Estimated by a model fitted to DFT

| compound | symmetry | system | functional | remark | result |
|---|---|---|---|---|---|
| InGaZnO4 | P2/m | Co interstitial adjacent to an interstitial H atom, an ordered alloy | ML-predicted HSE06 | - | binding energy (attraction positive) for Co_i(+3) + H_i(+1) → Co_i–H_i(+4) -0.83 eV |
| m-ZrO2 | - | Si substituting for Zr next to a Cr_i interstitial | surrogate HSE06 | - | defect-pair binding energy for Si_Zr(0) + Cr_i(+2) → Si_Zr–Cr_i(+2) 1.16 eV |
| litharge-type SnO | - | Fe interstitial in the first coordination shell of the Hf-on-Sn substitution | ML-HSE06 | - | binding energy (positive if they attract) (Hf_Sn(0) + Fe_i(+1) → Hf_Sn–Fe_i(+1)) 0.2 eV |
| MgO | Fm-3m | As_O-Zr_Mg pair | surrogate HSE06 | - | binding energy (Fermi level at the valence band's top) -2.55 eV |
| alpha-Ge | - | complex of aluminum replacing a germanium atom and a carbon atom at an interstitial site | ML-estimated HSE06 | shallow levels aren't counted | transition level above valence band (+1/0) 0.08 eV |
| hexagonal La2O3 | P-3m1 | C replacing an O atom next to Si on the La site | surrogate HSE06 | - | binding energy of the +3 complex 1.89 eV |
| rutile SnO2 | - | Sb occupying one Sn site next to Te occupying one O site | estimated HSE06 | - | pair binding energy (Sb_Sn(+1) + Te_O(0) → Sb_Sn–Te_O(+1)) 0.11 eV |
| wurtzite GaN | - | Fe(Ga) diffusing via V(Ga) [-1] | ML-estimated r2SCAN | - | diffusion barrier 2.5 eV |